Surrogate-model predictions

Compound; Symmetry; System; Theory; Remark; Result
monoclinic zirconium(IV) oxide; -; vacancy-assisted diffusion of substitutional Ba on Zr sites, charge state -6; ML-HSE06; -; migration barrier 2.91 eV
4H-SiC; P63mc; B on C's site next to Sn on C's site; ML-estimated HSE06; -; E_b (positive means attraction) for (B_C–Sn_C)⁺¹ formed from B_C⁰ + Sn_C⁺¹ 1.52 eV
baddeleyite-type hafnium(IV) oxide; -; (Nb_Hf–Ta_Hf) defect complex; ML-HSE06; -; E_b (positive means attraction) for E_F at midgap -0.15 eV
2H-moly disulfide; -; (C_S–Sr_Mo) defect complex; ML-predicted HSE06; -; E_b (positive means attraction) for (C_S–Sr_Mo)⁻² formed from C_S⁰ + Sr_Mo⁻² 0.64 eV
wurtzite ZnO; P63mc; Ga on Zn's site next to Ge on Zn's site; surrogate HSE06; shallow levels aren't counted; trap level E_t − E_v (+3/+2) 1.9 eV
wurtzite gallium mononitride; -; (Ca_Ga–Hf_Ga) defect complex; ML-estimated HSE06; -; E_b (positive means attraction) for neutral pair from neutral constituents 3.28 eV
monoclinic indium gallium zinc oxide; P2/m, no. 10; (N_O–S_O) defect complex, an ordered alloy; surrogate HSE06; -; E_b (positive means attraction) for (N_O–S_O)⁺¹ formed from N_O⁰ + S_O⁺¹ 1.22 eV
HfZrO4; Pc; Li on Hf's site next to Mn on Zr's site, an ordered alloy; ML-estimated HSE06; shallow levels aren't counted; trap level E_t − E_v (+1/0) 0.92 eV